Predictions of a model fitted to DFT for real and hypothetical materials (not simulated directly):

With ML-r2SCAN, we obtain for ZrCd3 [Pm-3m] a modulus of rigidity (G) of 33 GPa.
With ML-r2SCAN, we obtain for the Cd2SeTe(001)–RhGa interface an areal energy density of the interface of 0.9 J/m^2.
With ML-r2SCAN, we obtain for an amorphous SiO2/HfO2 gate stack with 10.9×10¹⁴ cations/cm² in its 50% Ga–50% Sr oxide dipole layer (remark: a learned potential made the glass; this method failed a lab check; the HfO2 is largely crystalline) a change in threshold voltage of -0.62 V.
Calculations on the a-Zr0.7La0.3O1.85–GaAs interface with ML-r2SCAN with hybrid band edges (remark: a learned potential made the glass; this method failed a lab check) yield a conduction band discontinuity (Zr0.7La0.3O1.85 minus GaAs) of 1.7 eV.
Calculations on Ni-Al-W glass (18 at.% Al and 3 at.% W, balance Ni) with ML-r2SCAN (remark: a learned potential made the glass; the modulus is about 15% above a fully relaxed glass's) yield a Young's modulus of 130 GPa.
With ML-r2SCAN, we obtain for the (001) surface of Ca2BTaO6 [P-1] an ionization potential (IP) of 5.7 eV.
Calculations on MnIn2I8 [C2/c] with ML-r2SCAN+U+rVV10 yield an electron effective mass m* of 0.8 m0.
With ML-r2SCAN, we obtain for a (010) slab of CuTi(PO4)2 [P21/m] (from the bulk band edges) an ionization potential (IP) of 7.9 eV.
Calculations on LiCo4AlO8 [C2/m] with ML-r2SCAN+U yield an E_f of -1.7 eV per atom.
Calculations on AlSiLaON glass (20.1 at.% Al, 13.2 at.% Si, 5.4 at.% La, 54.5 at.% O and 6.7 at.% N) with ML-HSE06 (remark: a learned potential made the glass) yield a predicted gap with tail states of 4.7 eV.
Calculations on the CrAgP2Te6 bilayer with ML-r2SCAN+rVV10 (remark: this method failed a lab check) yield an ideal work of separation of 0.29 J/m^2.
Calculations on PH14C11N5O7 [P21/c] with ML-r2SCAN yield a modulus of rigidity (G) of 7 GPa.
Calculations on hafnium barium lutetium oxide glass (Ba/(Hf+Ba+Lu) = 0.19, Lu/(Hf+Ba+Lu) = 0.14) with ML-r2SCAN (remark: a learned potential made the glass) yield an ε_s of 17.
With ML-r2SCAN, we obtain for Mn3NbAl2Si2GeRu3 [F-43m] an E_f of -0.4 eV per atom.
With ML-r2SCAN, we obtain for an isolated P solute atom in Cu [P63/mmc] a solution energy referenced to the solute's elemental chemical potential of 0.1 eV.
Calculations on amorphous Sb74Y26 oxynitride with 18% N with ML-r2SCAN (remark: a learned potential made the glass) yield a predicted gap with tail states of 2.4 eV.
With ML-r2SCAN+U and HSE06, we obtain for Mg2Ta2V2Ni3AsO16 [P-1] an optical dielectric constant of 4.5.
Calculations on Li2ZrN2 [Pmma] with ML-HSE06 yield a predicted VBM–CBM gap of 2.4 eV.
Calculations on the Pt(111)/IrSi(011) (MnP type) interface with ML-r2SCAN+rVV10 (remark: this method failed a lab check) yield a work of separation W_sep of 3.8 J/m^2.
With ML-r2SCAN, we obtain for tantalum tin oxide glass (Ta0.8Sn0.2O2.4) (remark: a learned potential made the glass) an ε_s of 18.
Calculations on Ag-Se-Te-S glass (31 at.% Se, 26 at.% Te and 10 at.% S, balance Ag) with ML-r2SCAN+rVV10 (remark: a learned potential made the glass) yield a mass density of 6.4 g/cm3.
With ML-r2SCAN+rVV10, we obtain for WB2S4 [P-6] a predicted VBM–CBM gap of 1.7 eV.
Calculations on Na4OCl2 [I4/mmm] with ML-r2SCAN yield a predicted VBM–CBM gap of 2.7 eV.
With ML-HSE06, we obtain for Ba2MnF7 [I4cm] a predicted VBM–CBM gap of 4.0 eV.
With an ML model of the study of a defect (r2SCAN+rVV10, against HSE06's band edges), we obtain for O on Cl's site in NbSe2Cl2 [P-1] (remark: further charges may be stable) a defect formation energy for a midgap Fermi level, minimized over the allowed atomic chemical potentials of 1.5 eV.
Calculations on Se-Ge-Ga-Te glass (35 at.% Ge, 18 at.% Ga and 8 at.% Te, balance Se) with ML-r2SCAN+rVV10 (remark: a learned potential made the glass) yield a ΔE_f of -0.2 eV per atom.
With ML-r2SCAN+rVV10, we obtain for KRb14Na7Sc7TlCl46 [P1] a predicted VBM–CBM gap of 2.8 eV.
With ML-r2SCAN+rVV10, we obtain for AgI(110) on La2O2S(01-11) (remark: this method failed a lab check) a work of separation W_sep of 0.4 J/m^2.
Calculations on LaAsTe(001)/AgGaS2(110) with ML-r2SCAN+rVV10 with HSE06 band edges yield an E_v(LaAsTe) - E_v(AgGaS2) of 1.3 eV.
With ML-r2SCAN+rVV10, we obtain for MnGa4SnS8 [P1] (300 K) a lattice thermal conductivity without isotope scattering of 3.0 W m⁻¹ K⁻¹.
With ML-DD-RSH-CAM, we obtain for the As_O defect in LaZnPO [P4/nmm] (remark: further charges may be stable) a charge-state transition level (0/−) referenced to the VBM of 1.4 eV.
Calculations on N on O's site in Cs2UO2(P2O7) [Pmmn] with ML-r2SCAN with HSE06 band edges (remark: further charges may be stable) yield a charge-state transition level (0/−) referenced to the VBM of 2.2 eV.